Estimates, from a fitted model

# ML-estimated Young's modulus [GPa]; ML-estimated highest zone-centre phonon frequency [cm⁻¹]; ML-estimated formation enthalpy [eV/atom]
Ccc2 Na2Ru2O5, 141, 663, -1.46
VNiSn, 152, 260, -0.21
CoBiSO, 94, 565, -0.77
HfZrTaNiC4, 361, 815, -0.70
Si2Ag3, 100, 336, 0.08
Er2NbCrS7, 97, 403, -1.62
Rh2CoSn, 179, 219, -0.32
Ti3V2C3N2, 450, 740, -1.16
TlIr2, 162, 197, 0.25
Ti0.15W0.85C, 593, 755, -0.29
V15SbSe25, 88, 320, -0.84
InZn, 29.7, 127, -0.04
Sc0.97Yb1.03Si2O7, 199, 1083, -3.51
Mo5BeP2, 321, 552, -0.45
K0.02Na0.982Al1.024Si1.979O6 (C2/c, #15), 206, 1110, -3.15
HgN6, 21.7, 2173, 0.75
VCr, 179, 300, -0.06
HfNbTaNiVC5, 380, 793, -0.54
Ca8Al4Cl3N5, 104, 606, -1.42
Mn0.2Zn0.8N0.97, 178, 720, -0.28
Al0.251Ge2.74Hf0.5009Ti4.5081, 203, 388, -0.68
Ti0.42V0.58C, 483, 723, -0.75
Zr2Al2O7, 304, 878, -3.62
ZrCoP, 291, 394, -1.19
Fe0.8Co0.2Sn, 132, 265, -0.06
Rb5Mo21Se23, 43.8, 313, -0.74
TaC0.9702N0.0098, 511, 590, -0.74
SrAl2Ti3O10, 207, 893, -3.36
HoSnGe, 108, 209, -0.68
Ni0.2Rh0.8, 327, 230, 0.02
In2Mo3O12, 44.2, 995, -1.93
ZrO1.9S0.1 (Fm-3m, #225), 237, 723, -3.73